ML estimates:

According to ML-DFT (PBEsol), the (010) surface plane of LiCo4CaSi8B4O28 (Fmm2) has a surface energy of 0.90 J/m2.
According to ML-r2SCAN meta-GGA, the (110) surface plane of Sc15AgRu8OsPd7 (Cm) has a surface energy of 1.90 J/m2.